Ba2TiNb2WO12 [P3] was studied in ML-r²SCANh (remark: without LO-TO splitting), where its highest phonon wavenumber at q = 0 (without LO–TO splitting) equals 854 cm⁻¹.
C24H20PK [I-42m, No. 121] was studied in ML-r²SCAN+rVV10 (remark: without LO-TO splitting), where its highest phonon wavenumber at q = 0 (without LO–TO splitting) equals 3259 cm⁻¹.
ScIn2CrO6 [R3] was studied in ML-r²SCAN+U (remark: without LO-TO splitting), where its highest phonon wavenumber at q = 0 (without LO–TO splitting) equals 649 cm⁻¹.
Ag2CuCrSe4 [P-42m, No. 111] was studied in ML-r²SCAN+rVV10 (remark: without LO-TO splitting), where its highest phonon wavenumber at q = 0 (without LO–TO splitting) equals 309 cm⁻¹.
NaHI2 [Pmn21, No. 31] was studied in ML-r²SCANh (remark: without LO-TO splitting), where its highest phonon wavenumber at q = 0 (without LO–TO splitting) equals 1093 cm⁻¹.
Within ML-r²SCANh, Li4Al3Ge3O12Br [P-1, No. 2] (remark: without LO-TO splitting) is found to have a highest phonon wavenumber at q = 0 (without LO–TO splitting) of 948 cm⁻¹.
Within ML-r²SCAN+U, BaCrTeO6 [P-31c, No. 163] (remark: without LO-TO splitting) is found to have a highest phonon wavenumber at q = 0 (without LO–TO splitting) of 720 cm⁻¹.
Within ML-r²SCAN, barium sulphite (BaSO3) [P21/m, No. 11] (remark: without LO-TO splitting) is found to have a highest phonon wavenumber at q = 0 (without LO–TO splitting) of 982 cm⁻¹.
Within ML-r²SCAN, Ba4Fe2O7 [P21/c, No. 14] (remark: without LO-TO splitting) is found to have a highest phonon wavenumber at q = 0 (without LO–TO splitting) of 695 cm⁻¹.
Li2BiNi3O8 [P4/nmm, No. 129] was studied in ML-r²SCAN+U (remark: without LO-TO splitting), where its highest phonon wavenumber at q = 0 (without LO–TO splitting) equals 682 cm⁻¹.
Within ML-r²SCAN, AgGeSiS [P-1, No. 2] (remark: without LO-TO splitting) is found to have a highest phonon wavenumber at q = 0 (without LO–TO splitting) of 493 cm⁻¹.
NaHgSbS3 [C2221, No. 20] was studied in ML-r²SCAN (remark: without LO-TO splitting), where its highest phonon wavenumber at q = 0 (without LO–TO splitting) equals 347 cm⁻¹.